Rough figures, taken from calculations and perturbed at random

{"compound": "3C-SiC", "system": "B_C substitutional defect paired with a single B atom replacing Si at nearest-neighbour distance", "method": "approximate HSE06", "binding energy (positive if they attract) (B_C(0) + B_Si(-1) → B_C–B_Si(-1)) [eV]": 0.5}